{"formula": "stack of two HfNCl monolayers", "xc": "ML-r²SCAN+rVV10", "remark": "this method failed a lab check", "work of adhesion (W_ad) [J/m²]": 0.251}
{"formula": "GaAs₁₋ₓSbₓ (x = 0.125)/InP heterojunction, coherently strained to (110)-oriented GaAs", "xc": "ML-HSE06 + spin-orbit coupling", "remark": "this method failed a lab check", "conduction band offset E_c(InP) − E_c(GaAs₀.₈₇₅Sb₀.₁₂₅) [eV]": -0.09}